Estimated by a model fitted to DFT

When Cmcm TiSi2(010) on Fd-3m CoAl2O4(100) is calculated with ML-r²SCAN+rVV10 (remark: this method failed a lab check: work of separation), the interface separation energy is 2.27 J m⁻².
We ran ML-r²SCAN+rVV10 on a monoclinic Cu2SiS3(010)/cubic CuI(110) stack and found that its interface separation energy is 0.22 J m⁻².
When an orthorhombic ZnAs(001)/tetragonal ZnF2(101) stack is calculated with ML-r²SCAN+rVV10, the interface separation energy is 0.65 J m⁻².
When a trigonal CaMg2As2(0001)/trigonal GeO2(10-10) stack is calculated with ML-r²SCAN+rVV10, the interface separation energy is 2.16 J m⁻².
When a tetragonal K2HgO2(110)/orthorhombic SnWO4(010) stack is calculated with ML-r²SCAN+rVV10, the interface separation energy is 0.37 J m⁻².
When a hexagonal YbSi2(11-21)/orthorhombic Ti9Se2(010) stack is calculated with ML-r²SCAN+rVV10, the interface separation energy is 2.32 J m⁻².
We ran ML-r²SCAN+rVV10 on Fm-3m Co2MnSi(110) on Pnma SrNbO3(010) and found that its interface separation energy is 2.37 J m⁻².
When a hexagonal Os(10-11)/cubic PdCu3(100) stack is calculated with ML-r²SCAN+rVV10, the interface separation energy is 4.75 J m⁻².
We ran ML-r²SCAN+rVV10 on an orthorhombic HfSi(001)/rhombohedral NaInS2(10-11) stack (remark: this method failed a lab check: work of separation) and found that its interface separation energy is 1.4 J m⁻².
When a cubic Xe(110)/cubic SnTe(110) stack is calculated with ML-r²SCAN+rVV10, the interface separation energy is 0.2 J m⁻².
We ran ML-r²SCAN+rVV10 on a hexagonal Ti5Si3(0001)/trigonal Ge2As2Te5(0001) stack (remark: this method failed a lab check: work of separation) and found that its interface separation energy is 2.41 J m⁻².
We ran ML-r²SCAN+rVV10 on Ba(110) on top of TaN-terminated ε-TaN-structured TaN(0001) (remark: this method has passed no lab check, and failed one on pairs that react) and found that its work of interfacial separation per unit area is 2.62 J m⁻².
When a TiO2(101) [I41/amd]/rhombohedral NaN3(01-12) stack is calculated with ML-r²SCAN+rVV10, the interface separation energy is 0.61 J m⁻².
We ran ML-r²SCAN+rVV10 on Ibam Ti6Ge5(110) on Fm-3m Pt(111) and found that its interface separation energy is 4.69 J m⁻².
When Sc(0001) on TaSi2(11−21) (C40 structure) is calculated with ML-r²SCAN+rVV10 (remark: this method has passed no lab check, and failed one on pairs that react), the work of interfacial separation per unit area is 3.93 J m⁻².
We ran ML-r²SCAN+rVV10 on an orthorhombic Cu3Al(001)/TaN(10-10) [P-62m] stack and found that its interface separation energy is 3.36 J m⁻².